A fitted model's guesses for possibly hypothetical materials (not calculations)

orthorhombic CaCl2(010)/half-Heusler TaRuSb(110) stack by ML-r2SCAN+rVV10 (remark: this method failed a lab check) → work of separation 0.82 J/m^2
cubic Sc3InN(100)/rhombohedral CuGaO2(01-12) stack by ML-r2SCAN+rVV10 (remark: this method failed a lab check) → work of separation 2.27 J/m^2
orthorhombic Ca2SnO4(010)/orthorhombic Ru4Si3(001) stack by ML-r2SCAN+rVV10 (remark: this method failed a lab check) → work of separation 2.35 J/m^2
cubic BaF2(111)/hexagonal SrIn2P2(0001) stack by ML-r2SCAN+rVV10 (remark: this method failed a lab check) → work of separation 0.52 J/m^2